Na2SiSe3 in #2 / ML-r2SCAN+rVV10 shifted to the HSE06 gap / birefringence at 589 nm 0.152
terbium gallium carbide TbGa3C3 in #194 / ML-r2SCAN shifted to the HSE06 gap / birefringence at 589 nm 0.36
γ-N2H8SiF6 / ML-r2SCAN+rVV10 shifted to the HSE06 gap / birefringence at 589 nm 0.0042
Ba4PbCl10 in R-3m / ML-r2SCAN+rVV10 shifted to the HSE06 gap / birefringence at 589 nm 0.0033
K2CdN4O12 in #9 / ML-r2SCAN+U shifted to the HSE06 gap / birefringence at 589 nm 0.073
pyroxene NiCaGe2O6 / ML-r2SCAN+U shifted to the HSE06 gap / birefringence at 589 nm 0.044
Co2CdCuBa2F14 in #15 / ML-r2SCAN+U shifted to the HSE06 gap / birefringence at 589 nm 0.027
SrSbVO6 in #149 / ML-r2SCAN shifted to the HSE06 gap / birefringence at 589 nm 0.180
HfMo2O8 in C2/m / ML-r2SCAN shifted to the HSE06 gap / birefringence at 589 nm 0.105
NaPrAs4O12 in P21 / ML-r2SCAN shifted to the HSE06 gap / birefringence at 589 nm 0.0220
As6H14F4N2O2Zr in #2 / ML-r2SCAN+rVV10 shifted to the HSE06 gap / birefringence at 589 nm 0.117
ScMnSbS6 in P312 / ML-r2SCAN+U shifted to the HSE06 gap / birefringence at 589 nm 0.51
rubidium bismuth oxide Rb3BiO3 in #2 / ML-r2SCAN shifted to the HSE06 gap / birefringence at 589 nm 0.078
C2Br3N5O2 in #19 / ML-r2SCAN+rVV10 shifted to the HSE06 gap / birefringence at 589 nm 0.250
Al3CuPN5 in #4 / ML-r2SCAN+rVV10 shifted to the HSE06 gap / birefringence at 589 nm 0.052
Sr2Zn3F10 in C2/m / ML-r2SCAN+U shifted to the HSE06 gap / birefringence at 589 nm 0.0067